Machine-learning estimates, not calculations

We ran ML-predicted r2SCAN+rVV10 on trigonal Co2AlSi2(0001) deposited on orthorhombic PdGe(111) and found that its work of separation is 2.4 J/m².
We ran ML-predicted r2SCAN+rVV10 on hexagonal NiSb(0001) deposited on tetragonal Sr4As2O(110) (remark: this method failed a lab check: work of separation) and found that its work of separation is 1.6 J/m².
We ran ML-predicted r2SCAN+rVV10 on Fd-3m YNi2(111) on P212121 GeF2(101) (remark: this method failed a lab check: work of separation) and found that its work of separation is 3.3 J/m².
We ran ML-predicted r2SCAN+rVV10 on trigonal Ag2F(01-11) deposited on tetragonal TiAlN2(001) [rock salt (100)] and found that its work of separation is 2.5 J/m².
When P-3m1 Ag2F(01-11) on Pnma NiGe(001) is calculated with ML-predicted r2SCAN+rVV10, the work of separation is 1.6 J/m².
We ran ML-predicted r2SCAN+rVV10 on B2 YbIn(110) deposited on MgCu2-type NdPt2(110) and found that its work of separation is 2.9 J/m².
We ran ML-predicted r2SCAN+rVV10 on face-centered cubic Au(100) deposited on tetragonal PdHg(101) and found that its work of separation is 2.3 J/m².
When face-centered cubic Au(111) deposited on α-GaF3(01-12) is calculated with ML-predicted r2SCAN+rVV10 (remark: this method failed a lab check: work of separation), the work of separation is 0.5 J/m².
When trigonal Nd2O2S(0001) deposited on cubic CdTe(100) is calculated with ML-predicted r2SCAN+rVV10, the work of separation is 0.4 J/m².
When CsCl-type VTc(100) deposited on hexagonal Ti2AlC(0001) is calculated with ML-predicted r2SCAN+rVV10, the work of separation is 4.9 J/m².
We ran ML-predicted r2SCAN+rVV10 on rhombohedral Ba2PCl(10-14) deposited on orthorhombic Te2SO7(010) and found that its work of separation is 0.6 J/m².
We ran ML-predicted r2SCAN+rVV10 on R-3m Sb(0001) on R-3 MgTiO3(0001) (remark: this method failed a lab check: work of separation) and found that its work of separation is 0.4 J/m².